Estimates, from a fitted model

Columns: ML-estimated enthalpy of formation from the elements [eV atom⁻¹]; ML-estimated mean atomic volume [Å³]; ML-estimated melting point T_m [K]; ML-estimated room-temperature thermal conductivity [W/(m K)]; ML-estimated bulk modulus [GPa]
Tb3S4 | -2.35 21.3 2129 2.70 93
Cs5Cl3O10 | -1.10 21.9 641 0.78 17.4
BeGaCl5 | -1.51 26.2 426 1.36 11.2
Cu2ZnMoS6 | -0.56 20.3 1067 2.25 38.7
Ba3Zr2Ru2F22 | -3.43 14.46 970 1.08 41.0
Ca3Mg4 | -0.13 30.6 951 58 29.0
La3SbS7 | -1.80 24.6 1505 0.90 50
BaMo6Pd12 | -0.16 15.78 1708 20.6 187
CeC (cerium monocarbide) | -0.47 18.91 2133 10.6 88
DyAl15C12 | -0.35 11.72 2166 9.0 167
Pd2ZrMg | -0.72 17.16 1546 17.2 118
Ti7Re10 | -0.41 15.12 2435 56 253
SrSb | -1.07 36.1 1483 1.82 38.0
TmRu2 | -0.34 17.22 2123 14.1 185
ScF5 | -2.90 14.24 468 2.58 15.6
TlI3 (thallous triiodide) | -0.34 41.3 487 0.444 10.3
NaCrH2CO5 | -1.72 9.98 1015 2.37 54
Rb3CN2 | -0.40 24.9 790 1.50 22.8
CaF6Os | -2.67 15.39 849 1.61 15.9
Eu2SeS2 | -2.10 24.1 1724 1.92 66
GeCl2 [P-3m1] | -0.90 26.2 422 1.73 19.1
CeCl4O12 | -0.59 15.14 423 1.91 20.4
GeCu2NiS4 | -0.44 18.01 1081 2.87 77
Cd2Si | 0.02 21.9 854 7.4 63
MoAu4 | 0.14 16.51 1293 22.4 174
Cu12Bi4S13 | -0.32 19.34 972 0.54 43.5
SrPdPtS5 | -0.81 20.9 1199 2.61 55
CaY2 | -0.02 36.7 1224 20.5 31.3
Ca2Tl3CoCl9 | -1.73 27.3 776 0.64 23.1
AgP10 | -0.06 20.6 815 2.64 32.4
Pb2Zr | -0.33 24.4 1301 14.6 80
K2CS3 | -0.84 26.3 689 1.31 15.2